Approximate values from a learned model (not calculations)

According to ML-HSE06, Ba6HoNi2O18U2V (P-1, triclinic) has a clamped-ion dielectric permittivity ε(∞) of 4.26.